Estimated by a model fitted to DFT

Na(110)/Al2O3(100) (β-gallia type) stack | estimated r2SCAN+rVV10 (remark: this method failed a lab check: a work of adhesion's change between two substrates) | interfacial work of separation 0.4 J/m²
ZrS2(0001) (P-3m1) covered by CuAl2(110) (I4/mcm) | estimated r2SCAN+rVV10 (remark: this method failed a lab check: work of separation) | interfacial work of separation 0.7 J/m²
HoRh(110) (Pm-3m) covered by ScSi(001) (Cmcm) | estimated r2SCAN+rVV10 | interfacial work of separation 2.6 J/m²
InBr(110) (Cmcm) covered by Ti2AlC(0001) (P6_3/mmc) | estimated r2SCAN+rVV10 (remark: this method failed a lab check: work of separation) | interfacial work of separation 2.4 J/m²
RuSb2(110) (Pnnm) covered by NiB(010) (Cmcm) | estimated r2SCAN+rVV10 (remark: this method failed a lab check: work of separation) | interfacial work of separation 1.5 J/m²
Ca2Si(100) (Pnma) covered by HoRh(110) (Pm-3m) | estimated r2SCAN+rVV10 (remark: this method failed a lab check: work of separation) | interfacial work of separation 1.4 J/m²
CuAlO2(10-10) (P6_3/mmc) covered by NdOCl(001) (P4/nmm) | estimated r2SCAN+rVV10 | interfacial work of separation 0.3 J/m²
Nd2O2Se(01-11) (P-3m1) covered by NdS(100) (Fm-3m) | estimated r2SCAN+rVV10 (remark: this method failed a lab check: work of separation) | interfacial work of separation 1.1 J/m²
HfSi(001) (Pnma) covered by Sc5Si3(0001) (P6_3/mcm) | estimated r2SCAN+rVV10 | interfacial work of separation 2.9 J/m²
NiSb(0001) (P6_3/mmc) covered by LuRh2(111) (Fd-3m) | estimated r2SCAN+rVV10 | interfacial work of separation 3.5 J/m²
Ru(0001) (P6_3/mmc) covered by NbTe4(100) (P4/mcc) | estimated r2SCAN+rVV10 | interfacial work of separation 1.8 J/m²
ZrO2(110) (Fm-3m) covered by Mo3Ga(110) (Pm-3n) | estimated r2SCAN+rVV10 (remark: this method failed a lab check: work of separation) | interfacial work of separation 2.3 J/m²